| Crystal | Space group | Case | Theory | Remark | Result |
|---|---|---|---|---|---|
| SmOs2Zr2 | I4/mmm, #139 | - | ML-r²SCAN | without LO-TO splitting | highest-frequency Γ mode without LO–TO splitting 223 1/cm |
| Y3Sc2N4 | Pmmn, #59 | (010) surface plane | ML-r²SCAN | - | surface energy 1.19 J/m^2 |
| V3Ir2Sn3 | Cmcm, #63 | - | ML-r²SCAN | - | estimated bandgap energy 0.00 eV |
| amorphous titanium aluminum scandium oxide (Al/(Ti+Al+Sc) = 0.11, Sc/(Ti+Al+Sc) = 0.06) | - | - | ML-r²SCAN | a learned potential made the glass | εs 27.6 |
| La3Ga3Al2 | Cmcm, #63 | - | ML-r²SCAN | - | estimated bandgap energy 0.00 eV |
| C12H26O2 | P21/c, #14 | antisite O on the C sublattice (OC) | ML-r2SCAN+rVV10 with HSE06 band edges | further charges may be stable | (0/−) defect level above the top of the valence band 5.59 eV |
| BeThN2 | Cmcm, #63 | - | ML-r²SCAN | - | mh 0.82 m_e |
| Mg8PtCu2 | C2/m | - | ML-r²SCAN | - | ωp 6.10 eV |
| Y6C2PSe3 | C2/m, #12 | neutral P vacancy (VP), P-rich growth conditions | ML-r²SCAN | - | formation enthalpy 4.35 eV |
| Al2InGa4 | I4/mmm | - | ML-r²SCAN | - | B0 66 GPa |
| Pu2CoNiO6 | C2/c | - | ML-r2SCAN+U | - | mh 6.2 m_e |
| Pnma ThSe2(101) on P3121 B2O3(01-11) | - | - | ML-r2SCAN+rVV10 with HSE06 band edges | - | valence band lineup (film measured from the substrate) 3.78 eV |